Estimates from a network trained on simulations for real and hypothetical materials.

formula  method  remark  DC dielectric constant
amorphous Nb22.5Ba10.6O66.9  ML-DFT (r2SCAN)  a learned potential made the glass  17.5